Estimates, from a fitted model

# ML-estimated bandgap [eV]; ML-estimated volume per atom [Å³]; ML-estimated shear modulus [GPa]; ML-estimated melting point T_m [kelvin]
H6Pt0.85Ta0.15I6O20 is 2.34 12.94 15.9 621
CdCs6Te4 is 2.68 48.2 5.7 998
Sm2CaO4 is 5.16 14.74 61 2355
Ag0.2K0.8IO4 is 2.51 16.91 12.7 672
Cs3Ru1.9Bi0.1Br9 is 1.35 33.4 6.0 765
HgLiP is 0.63 18.44 31.2 912
CdIn2Se0.29S3.71 is 2.27 23.1 22.8 1349
BSe0.06S0.94 is 3.09 14.40 41.0 1279
Cd0.97Cu0.03S is 2.38 24.6 17.7 1570
ZnNd2O4 is 4.10 14.39 58 1919
Na0.1Rb0.9ZnF3 is 7.62 13.98 37.3 1089
Lu2SrSe4 is 2.32 26.5 29.4 1848
F-43m Al0.7Co0.3GaIn2P4 is 1.65 22.2 36.8 1279
In0.66Ga0.34N is 1.48 13.93 72 1721
SnKP is 1.06 29.4 18.5 953
PbTl4F6 is 3.77 20.9 10.0 664
Rb0.95K0.05H2Cl3O9 is 7.83 14.55 8.0 382
Mn3.96Ca0.04Ta2O9 is 3.47 11.68 59 1827
ZnAl0.5In0.5PSe is 2.40 22.8 33.7 1549
Sr0.8Ca0.2SeO6H4 is 5.33 11.44 16.3 743
K2VAg0.15Cu0.85S4 is 1.84 25.1 10.7 1023
GaLiOS is 4.37 15.19 33.7 1437
orthorhombic BiCoNd2O6 (#62) is 1.49 13.32 60 1836
PbBi1.1Sb0.9Te4 is 0.19 32.8 20.1 874
Rb2Nb2P1.92As0.08S11 is 2.12 25.6 11.0 975
Al1.3In0.7O3 is 4.92 10.30 99 2182
MgGe0.7Ti0.3O3 is 3.90 10.31 87 1678
Al4Si3O12 is 8.79 10.90 89 1886
Cs0.4Rb1.6O is 2.08 26.7 8.2 830
Zr0.25Hf0.75S2 is 1.73 22.4 26.1 1689
Zr0.96Ti0.04O2 is 4.76 11.40 93 2575
orthorhombic KVRb2Se4 (#70) is 1.82 33.6 6.7 952